ML-r²SCAN+rVV10 gives C20H14S2 [P-1] a hole mass of 4.2 m0.
ML-r²SCAN+rVV10 predicts that KRbLaPrSe2S2 [Cc] has a hole mass of 1.29 m0.
ML-r²SCAN+rVV10 gives C12H14N4O4 [P-1] a hole mass of 7.6 m0.
ML-r²SCAN+rVV10 predicts that Cs2Te2W2Se3S2 [P3221, #154] has a hole mass of 1.16 m0.
ML-DFT (r2SCAN) predicts that Zn3(BO3)(AsO4) [Cm, #8] has a hole mass of 2.74 m0.
ML-r²SCAN+rVV10 gives CsK3ScBiBr10 [P63/mmc, #194] a hole mass of 3.18 m0.
ML-DFT (r2SCAN) gives MnSn7O16 [Immm, #71] a hole mass of 1.91 m0.
ML-r²SCAN+rVV10 gives Rb5CoO2Se [P-3m1, #164] a hole mass of 27.2 m0.
ML-r²SCAN+rVV10 gives Tc2Se2Cl3 [C2/m, #12] a hole mass of 2.42 m0.
ML-r²SCAN+U gives TlFe2O4 [P2/m, #10] a hole mass of 1.25 m0.
ML-HSE06 with spin-orbit coupling where it matters, averaged at 300 K, over all directions gives Sr2Ta4Bi4Sb2S21 [I-4m2, #119] a direction-averaged hole mass from HSE06 of 1.65 m0.
ML-DFT (r2SCAN) predicts that Mg3ZnO4 [P-43m, #215] has a hole mass of 3.01 m0.
ML-r²SCAN+rVV10 gives La5CoSe8 [I41/a, #88] a hole mass of 3.7 m0.
ML-DFT (r2SCAN) predicts that Au2UO6 [Cm, #8] has a hole mass of 3.17 m0.
ML-r²SCAN+rVV10 gives Cs2MgSeO [Fdd2, #43] a hole mass of 3.3 m0.
ML-r²SCAN+rVV10 gives Cs2ZnSiTe4 [I-42m, #121] a hole mass of 0.93 m0.